Machine-learning estimates, not calculations

surrogate r2SCAN+rVV10 predicts that Pd(111)/C49-structured TiSi₂(001) (remark: this method has passed no lab check, and failed one on pairs that react) has a work of separation of 4.28 J/m². surrogate r2SCAN+rVV10 gives Pm-3m HoTl(100) on P42/mnm TiO2(100) (remark: this method failed a lab check: work of separation) a work of separation of 2.64 J/m². surrogate r2SCAN+rVV10 predicts that Cr₃C(001) on top of Rb₂P₃(111) (remark: this method failed a lab check: work of separation) has a work of separation of 1.94 J/m². surrogate r2SCAN+rVV10 gives In(001) on top of Ta₂Si(211) a work of separation of 2.16 J/m². surrogate r2SCAN+rVV10 gives Fd-3m ZrW2(100) on F-43m TiPtGe(100) (remark: this method failed a lab check: work of separation) a work of separation of 4.35 J/m². surrogate r2SCAN+rVV10 predicts that Pnnm CuSe2(001) on C2 Ni5Ge3(100) has a work of separation of 2.17 J/m². surrogate r2SCAN+rVV10 predicts that Pm-3n Cr3Si(110) on P42/nmc HfO2(100) (remark: this method failed a lab check: work of separation) has a work of separation of 3.01 J/m². surrogate r2SCAN+rVV10 predicts that CoSn₂(100) on top of Hf(0001) has a work of separation of 2.79 J/m². surrogate r2SCAN+rVV10 predicts that LiBr(100) on top of Cs₂PtC₂(101̄0) has a work of separation of 0.23 J/m². surrogate r2SCAN+rVV10 gives Ni(110) on top of ZnSb₂O₆(101) (remark: this method failed a lab check: work of separation) a work of separation of 2.05 J/m². surrogate r2SCAN+rVV10 predicts that TbHg(111) on top of Cu₃Al(100) has a work of separation of 2.35 J/m². surrogate r2SCAN+rVV10 gives Zr(0001) on LaB6(111) (calcium hexaboride structure) (remark: this method has passed no lab check, and failed one on pairs that react) a work of separation of 3.04 J/m². surrogate r2SCAN+rVV10 predicts that Re(0001)/B-terminated ScB₂(112̄1) (remark: this method has passed no lab check, and failed one on pairs that react) has a work of separation of 4.77 J/m². surrogate r2SCAN+rVV10 predicts that Au(100) on top of Cu₃TaSe₄(110) (remark: this method failed a lab check: work of separation) has a work of separation of 1.02 J/m². surrogate r2SCAN+rVV10 gives P4/mmm FeNi(101) on Pnma TcP3(100) (remark: this method failed a lab check: work of separation) a work of separation of 3.08 J/m². surrogate r2SCAN+rVV10 predicts that InVO₄(011) on top of Ta₃N₅(110) has a work of separation of 1.46 J/m². surrogate r2SCAN+rVV10 predicts that CoSi(110) on top of Nd(0001) has a work of separation of 3.15 J/m². surrogate r2SCAN+rVV10 predicts that V₂GaC(0001) on top of CsO(010) (remark: this method failed a lab check: work of separation) has a work of separation of 2.07 J/m². surrogate r2SCAN+rVV10 gives Ta₂C(011̄1) on top of InGaAs₂(001) [zincblende (100)] (remark: this method failed a lab check: work of separation) a work of separation of 1.93 J/m². surrogate r2SCAN+rVV10 predicts that La₄Ti₃O₁₂(0001) on top of Si₂N₂O(100) has a work of separation of 1.09 J/m². surrogate r2SCAN+rVV10 predicts that Im-3m Fe(100) on I4/mcm Ta2B(001) has a work of separation of 5.51 J/m². surrogate r2SCAN+rVV10 gives IrO₂(110) on top of TmTl(110) a work of separation of 4.02 J/m². surrogate r2SCAN+rVV10 gives LaMg(110) on top of SrRuO₃(100) a work of separation of 4.09 J/m². surrogate r2SCAN+rVV10 predicts that YIr₂(111) on top of SrAl₄O₇(100) (remark: this method failed a lab check: work of separation) has a work of separation of 1.76 J/m².